Machine-learning estimates, not calculations

P4/mmm FePt(001) on F-43m LiAlSi(100) by estimated r2SCAN+rVV10 (remark: this method failed a lab check: work of separation) → work of separation 4.01 J/m2
Re(0001) on ZnGa2O4(001) (spinel structure) by estimated r2SCAN+rVV10 (remark: this method failed a lab check: a work of adhesion's change between two substrates) → work of separation 1.4 J/m2
Pbcn V2C(110) covered by Fd-3m HfW2(100) by estimated r2SCAN+rVV10 → work of separation 5.51 J/m2
P-3m1 ZrSe2(0001) covered by R-3m Bi(0001) by estimated r2SCAN+rVV10 (remark: this method failed a lab check: work of separation) → work of separation 0.38 J/m2
Pm-3n Nb3Au(110) covered by Pm-3m TbMg(110) by estimated r2SCAN+rVV10 → work of separation 3.07 J/m2
Pnma NiSi(001) covered by P4/mbm Nb3Si2(100) by estimated r2SCAN+rVV10 → work of separation 3.43 J/m2
Fd-3m LaNi2(100) covered by Pm-3m TbMg(110) by estimated r2SCAN+rVV10 → work of separation 2.25 J/m2
I-42d AgInSe2(110) on P-3m1 MgI2(0001) by estimated r2SCAN+rVV10 → work of separation 0.16 J/m2